Estimates from a network trained on simulations (not simulated directly):

ML-r²SCAN predicts that magnesium dysprosium oxide (Mg3Dy4O9) in R32 has a hole effective mass m_p* of 2.9 mₑ. ML-r2SCAN+rVV10 predicts that BaH23C12SeIBr2 in I4 has a hole effective mass m_p* of 7 mₑ. ML-r²SCAN predicts that magnesium pyroborate in P2_1/c has a hole effective mass m_p* of 5 mₑ. ML-r²SCAN predicts that AlCd3Se2O7F3 in P2/c has a hole effective mass m_p* of 5 mₑ. ML-r2SCAN+rVV10 gives rubidium sodium lutetium antimonide (Rb2NaLuSb2) in Ibam a hole effective mass m_p* of 1.0 mₑ. ML-r2SCAN+rVV10 gives C9H8AgAl4O3 in P-1 a hole effective mass m_p* of 3 mₑ. ML-r2SCAN+U predicts that beryllium nickel aluminum oxide (BeNiAl4O8) in R-3m has a hole effective mass m_p* of 5 mₑ. ML-r²SCAN gives Y2O(CN2)2 in C2/c a hole effective mass m_p* of 1.6 mₑ. ML-r2SCAN+rVV10 gives Ge3Te2Cl6 in P-1 a hole effective mass m_p* of 2.4 mₑ. ML-r²SCAN gives rubidium barium niobium oxide (RbBaNbO4) in P4/nmm a hole effective mass m_p* of 3 mₑ. ML-r²SCAN predicts that Zn3In8Sn3As2N32 in Cmce has a hole effective mass m_p* of 2.5 mₑ. ML-r2SCAN+rVV10 predicts that Na2PuSbTe4 in P2/m has a hole effective mass m_p* of 1.0 mₑ. ML-r²SCAN predicts that half-Heusler ZrRhSb has a hole effective mass m_p* of 0.6 mₑ. ML-r2SCAN+U predicts that CoPb(ScO3)2 in P2 has a hole effective mass m_p* of 7 mₑ. ML-r2SCAN+rVV10 gives C8H11N3O6S in P-1 a hole effective mass m_p* of 12 mₑ. ML-r²SCAN gives lanthanum actinium nitride (La5AcN6) in C2/m a hole effective mass m_p* of 0.7 mₑ.